Approximate values: calculated results with some random noise added.

With the approximate HSE06+SOC functional, the VBO (In₀.₀₆₂₅Al₀.₉₃₇₅P relative to AlAs₀.₄₃₇₅P₀.₅₆₂₅) for the interface of In₀.₀₆₂₅Al₀.₉₃₇₅P with AlAs₀.₄₃₇₅P₀.₅₆₂₅ on a (110) GaP substrate works out to -0.26 eV.
Turning to diffusion of interstitial Zn in ordered zinc blende SiGe (q = 0), the approximate r2SCAN E_m (3D) amounts to 1.17 eV.
The approximate HSE06 energy change on moving the impurity from bulk germanium to the interface for Te in place of Ge or Si at the interface of Ge on Si0.25Ge0.75(001) (1.59×10¹⁴ per cm²) (remark: the alloy is an ordered stand-in) is about -0.11 eV.
Within the approximate r2SCAN approximation, the upper bound on the 3D migration barrier for diffusion of interstitial Na in wurtzite aluminium nitride (q = +1) (remark: r2SCAN's barrier changed by +0.40 eV from the smaller supercell to the larger, so it may not be converged in the cell's size) takes the value about 2.59 eV.
Question: For Ga replacing Ge or Si at the interface between Ge and the Si(001) substrate (1.69·10¹⁴ at./cm²), what is the site energy w.r.t. the main interface site (substitutional, 1st Si atomic layer) in approximate r2SCAN? Answer: 0.17 eV.
For reference, the approximate r2SCAN+rVV10 with HSE06 band edges VBO (PtSeTe relative to GaSe) for a vertical GaSe/PtSeTe heterostructure of monolayers (remark: this method failed a lab check: barrier for holes) is about 1.47 eV.
The table lists the approximate r2SCAN lowest calculated energy vs. the NN pair (charge -3, separation 4.24 Å) for Sc substituting for Hf paired with C substituting for O (Sc(Hf)–C(O)) in hafnium zirconate (Pc, ordered arrangement of the alloy atoms) as -0.4 eV.
Within approximate r2SCAN with HSE06 band edges, the electron injection barrier for CdS(101̄0) contacted by HfW₂ (remark: this method failed its lab check) comes to about 0.69 eV.
